Crystal, Space group, Functional, Abbe number V_d
Ca(SeH)Cl, P6_3mc, ML-r²SCAN+rVV10 shifted to the HSE06 gap, 26
C6H7BrClAs, P-1, ML-r²SCAN+rVV10 shifted to the HSE06 gap, 20
Ba3Cu3(AsO4)4, C2, ML-r²SCAN shifted to the HSE06 gap, 33
K10Fe3N2O14, C2/c, ML-r²SCAN+U+rVV10 shifted to the HSE06 gap, 17
Sc2OSe2, P2_1/c, ML-r²SCAN shifted to the HSE06 gap, 9
tellurium trioxide, P4_12_12, ML-r²SCAN shifted to the HSE06 gap, 20
Sn2Sr3NiMg2Tc4O16, P3m1, ML-r²SCAN shifted to the HSE06 gap, 7
RbMoSbO6, Ima2, ML-r²SCAN shifted to the HSE06 gap, 19